Approximate values: calculated results with some random noise added.

When a carbon vacancy next to a hydrogen interstitial defect in diamond (C) (remark: v_C–H_i(-3) may not be converged) is treated with approximate HSE06, the binding energy (V_{C}²⁻ + H_{i}⁻ → (V_{C}–H_{i})³⁻, isolated defects minus complex) is about 5.2 eV.
Estimated energy barrier for three-dimensional migration for zirconium interstitial migration in fluorite-type CaF2 (Fm-3m, charge state +2, unpaired electrons: 2) (remark: r2SCAN's barrier changed by -0.58 eV from the smaller supercell to the larger, so it may not be converged in the cell's size; The lowest form's or the saddle's largest moves, in the smaller cell and then in HSE06, add up to over 0.8 Å, so HSE06's value is less sure) (approximate HSE06): about 2.80 eV.
We report the approximate HSE06 metastable (0/−) level relative to the valence band maximum for a vacancy of O next to interstitial H in α-Al2O3 (R-3c) as 7.1 eV.
Modelling largely disordered MoPb on amorphous HfO2 with 4.5 O/nm² between them (remark: a learned potential made the glass) with approximate r²SCAN, one finds that the unrelaxed work of adhesion is about 2.1 J/m2.
This section concerns In2Se3-tet/MoSe2 bilayer, whose barrier height for electrons going from the bottom layer to the top layer in approximate r²SCAN+rVV10 with HSE06 band edges is about -0.53 eV.
For a fluorine-on-sulfur substitution next to a sulfur monovacancy in 2H-MoS2, the binding energy (neutral pair from neutral constituents, isolated defects minus complex) at the approximate HSE06 level of theory is 0.4 eV.
Note on arsenic incorporated in the film on the silicon site surrounded by 7 titanium and 1 silicon atoms (site 8) in sample 1 of silicon contacted with amorphous Ti0.50Si0.50: change in electron barrier height (ΔΦB,n) with approximate r²SCAN (VASP, relaxed, k points: 4) is about 0.06 eV.
For the binding energy (neutral pair from neutral constituents, isolated defects minus complex) of bismuth on a lattice site next to a chlorine interstitial defect in diamond cubic Si, approximate HSE06 yields 0.40 eV.
With exchange and correlation described by approximate r²SCAN (VASP, unrelaxed, k points: 4, spin orbit: False), the energy change on segregation from the bulk for Sb_Ge at the a-Ni0.50(Si,Ge)0.50/Si0.5Ge0.5 interface (layer 3, site 4, neighbors: 4 Si, sample 2) is about -0.57 eV.
The approximate HSE06 prediction for the (3+/+) level relative to the valence band maximum of N on O's site next to a vacancy of Ga in β-Ga2O3 (C2/m) (remark: N_O–v_Ga(+1) can rearrange into a lower defect; N_O–v_Ga can rearrange into a lower defect) is 2.05 eV.
The approximate r²SCAN (2+/+) level relative to the valence band maximum for Pt on Si's site next to S on Si's site in diamond cubic Si (Fd-3m) is about -0.36 eV.
The approximate HSE06 energy barrier for three-dimensional migration for hydrogen interstitial migration in zinc blende BAs (F-43m, charge state -1) is about 1.4 eV.
Modelling Zn on Al's site next to Zr on Al's site in α-Al2O3 (R-3c) with approximate r²SCAN, one finds that the relative energy of the most stable configuration found at 3.85 Å separation (q = 0, closest pair set to zero) is about 0.32 eV.
